{"formula": "a-Si41Ge16Te20Se23", "xc": "ML-r2SCAN with HSE06's shift", "remark": "a learned potential made the glass; this method failed a lab check", "estimated optical band gap (Tauc) [eV]": 1.11}
{"formula": "SrZr0.25Ti0.75O3/La0.5Bi0.5ScO3 on SrTiO3(001)", "xc": "an ML model of a dielectric-dependent hybrid + spin-orbit coupling", "remark": "this method failed a lab check", "conduction-band offset (second layer minus the first layer) [eV]": 0.91}
{"formula": "Bi2MgTiO6", "sg": "P21", "xc": "ML-r²SCAN", "isotopically pure average lattice thermal conductivity at 300 K (r2SCAN, BTE) [W/(m·K)]": 1.98}
{"formula": "ZrSc2N3", "sg": "P-3m1", "xc": "ML-r²SCAN", "estimated E_g [eV]": 0.00}